Estimates from a network trained on simulations for real and hypothetical materials

ML-r²SCAN predicts that MgCa4O5 (C2/m) has a bulk modulus of 122 GPa.
ML-r²SCAN gives the (0001) surface of Sc4Ti3SnO14 (R-3m) (from the bulk band edges) an ionization energy of 7.03 eV.
ML-r²SCAN+rVV10 predicts that Rh(111) on TiB(210) (FeB structure) (remark: this method failed a lab check) has an interfacial work of separation of 5.18 J m⁻².
ML-r²SCAN on a learned potential's paths predicts that Si vacancy diffusion in CoSiPRu (Pmm2) (path: the easiest) has a migration energy ΔEm of 1.45 eV.
ML-r²SCAN predicts that the (110) surface of AcOF (F-43m) has an ionization energy of 4.55 eV.
ML-r²SCAN+rVV10 predicts that SrGeTe2 (Pmc2_1) (remark: without LO-TO splitting) has a top zone-centre optical mode of 202 cm^-1.
ML-r²SCAN+rVV10 gives the (211) surface of CaBeSi2S6 (I4/mcm) an ionization energy of 6.16 eV.
ML-r²SCAN+rVV10 predicts that the (11-1) surface of EuNd2Si2Se8 (C2/c) (remark: 4f levels left out) has an ionization energy of 4.00 eV.
ML-r²SCAN+rVV10 with HSE06 band edges predicts that the VSe2–single-layer GaTe interface (remark: this method failed a lab check) has a barrier height ΦBn of 1.41 eV.
ML-HSE06 gives C_Sb in Cs2Si27Ge27Sb6 (C2) (remark: further charges may be stable) a transition level ε(0/1+) measured from the VBM of 0.01 eV.
ML-r²SCAN+rVV10 predicts that TiN(001) on a Si-terminated V3Si(111) substrate (remark: this method failed a lab check) has an interfacial work of separation of 2.57 J m⁻².
ML-r²SCAN predicts that a-Y0.47Si0.34Al0.19O1.524N0.097 (remark: a learned potential made the glass) has an energy of formation (E_form) of -3.27 eV atom⁻¹.
ML-r²SCAN gives the Ta host with Zn solute at T = 650 K a ΔG_seg at grain boundaries of -0.81 eV.
ML-DD-RSH-CAM predicts that Ge on P's site in HgTeAs2P4 (P1) (remark: further charges may be stable) has a transition level ε(1−/0) measured from the VBM of 0.12 eV.
ML-r²SCAN on a learned potential's paths gives O vacancy diffusion in hafnia (HfO2) (Pbca) (ion charge: -2, path: the easiest) a migration energy ΔEm of 0.69 eV.
ML-r²SCAN with HSE06 band edges predicts that a MoIr3/4H-SiC(0001) Schottky contact (remark: this method failed a lab check) has a barrier height ΦBn of 2.03 eV.
ML-r²SCAN predicts that V3Mn4Co (P4/mmm) has an estimated bandgap of 0.00 eV.
ML-r²SCAN gives CaGa2S4 (Cccm) (at 300 K) a lattice thermal conductivity without isotope scattering of 3.06 W/(m K).
ML-HSE06 with spin–orbit coupling predicts that AlxGa1−xSb (x = 0.375)/InAs1−xSbx (x = 0.1875), strained to InAs (001) (remark: this method failed a lab check) has a CBO (InAs0.8125Sb0.1875 − Al0.375Ga0.625Sb) of -1.21 eV.
ML-r²SCAN with hybrid band edges gives amorphous Si0.7Hf0.3O1.71P0.19 on 4H-SiC (remark: a learned potential made the glass; this method failed a lab check) an electron tunneling barrier of 2.49 eV.
ML-r²SCAN+rVV10 with HSE06 band edges gives monolayer GeS on NbS2 (remark: this method failed a lab check) a barrier height ΦBn of 2.21 eV.
ML-r²SCAN gives Mg2BiSbO6 (Pcca) a bulk modulus of 123 GPa.
an ML model of the study of adsorption in HSE06+D4 (starting from r²SCAN+rVV10's structures) predicts that the (100) surface of Ag2CdGeO4 (I-4) has an adsorption energy of oxygen from HSE06 with the D4 dispersion correction of 3.02 eV.
ML-r²SCAN predicts that Mg8Al2In5Ga4Pd2 (C2/m) has a Drude plasma frequency of 5.12 eV.